Compound	Functional	Free energy of grain boundary segregation [eV]
tantalum in titanium at 600 K	ML-r2SCAN meta-GGA	-0.21
zinc in cobalt at 650 K	ML-r2SCAN meta-GGA	-0.15
nitrogen in ruthenium at 650 K	ML-r2SCAN meta-GGA	-1.13
In solute in hcp Co at 600 K	ML-r2SCAN meta-GGA	-0.59